Estimated by a model fitted to DFT

According to ML-estimated hybrid DFT (HSE06), In on Al's site next to interstitial C in theta-Al2O3 (space group C2/m) (remark: shallow levels aren't counted) has a (1+/0) thermodynamic transition level above the valence band edge of 3.12 eV.